ML-r2SCAN gives PrNi₄Cd (space group No. 216) a formation energy of -0.22 eV/atom. ML-r2SCAN+rVV10 predicts that CdGaAsSe (space group No. 81) (remark: without LO-TO splitting) has a highest zone-center phonon frequency of 251 cm-1. ML-HSE06 on a learned potential's paths predicts that La vacancy (V_La) diffusion in LaSiN₃ (space group No. 14) (ion charge: 3, path: the easiest) has a migration barrier of 2.32 eV. ML-HSE06 with spin–orbit coupling predicts that the GaP–CdSe₀.₉₃₇₅S₀.₀₆₂₅ heterointerface, (110) orientation, at the in-plane lattice constant of GaAs (remark: this method failed a lab check) has a hole barrier from the first layer into the second of 0.17 eV. ML-r2SCAN gives a neutral Si-site vacancy in ScNi₂Si (space group No. 166) (Si-rich) a formation energy of 3.43 eV. ML-r2SCAN predicts that the (001) facet of Co₂GeO₅ (space group No. 88) has an ionization energy of 6.42 eV. ML-HSE06 predicts that melt-quenched amorphous Si₀.₆₃Sr₀.₃₇O₁.₀₂₉N₀.₄ (remark: a learned potential made the glass) has an estimated gap with tail states of 4.21 eV. ML-r2SCAN predicts that Na₄HgSi₂S₇ (space group No. 9) has a static dielectric constant of 10.5. ML-HSE06 with spin–orbit coupling predicts that Ge/InP on GaAs(001) (remark: this method failed a lab check) has a hole barrier from the first layer into the second of 0.80 eV. ML-r2SCAN+rVV10 gives amorphous Si34Hf26B26Ge14 oxide (remark: a learned potential made the glass) a density of 4.11 g/cm³. ML-HSE06 predicts that YSiS₃ (space group No. 14) has an estimated band gap of 3.11 eV. ML-r2SCAN with HSE06's shift gives amorphous Al62Hf38 oxynitride with 5% N (remark: a learned potential made the glass; this method failed a lab check) an estimated Tauc gap of 5.17 eV.